Surrogate-model predictions for possibly hypothetical materials

1. Y$_{2}$Gd$_{2}$O$_{4}$TeCl$_{2}$ (I4/mmm, #139), (103)-oriented surface, from the bulk band edges: ML-HSE ionization energy 4.58 eV
2. ordered BeSe$_{0.5}$S$_{0.5}$ (P2$_{1}$/m, #11), (101)-oriented surface, from the bulk band edges: ML-r2SCAN+rVV10 ionization energy 6.36 eV
3. AgYTe$_{2}$ (P$\bar{4}$2$_{1}$m, #113), (100)-oriented surface, from the bulk band edges: ML-r²SCAN ionization energy 5.70 eV
4. Na2MoTeO7 (C2/c), (001) surface, from the bulk band edges: ML-HSE ionization energy 8.15 eV
5. 6H-Ru$_{2}$CaBa$_{3}$O$_{9}$, (10$\bar{1}$0)-oriented surface, from the bulk band edges: ML-HSE ionization energy 3.82 eV
6. NbMg$_{2}$N$_{3}$ (C2/c, #15), (20$\bar{1}$)-oriented surface, from the bulk band edges: ML-r²SCAN ionization energy 4.63 eV
7. Sr$_{3}$GeSe$_{3}$ (R$\bar{3}$, #148), (01$\bar{1}$2)-oriented surface, from the bulk band edges: ML-HSE ionization energy 3.79 eV
8. Cr$_{2}$GaNaO$_{8}$ (C2/m, #12), (131)-oriented surface, from the bulk band edges: ML-r²SCAN ionization energy 8.22 eV